Machine-learning estimates, not calculations

Q: What does surrogate r2SCAN+rVV10 give for a hexagonal MgB2(10-11)/cubic RbBr(100) stack (remark: this method failed a lab check: work of separation)?
A: The interface separation energy is 0.37 J/m^2.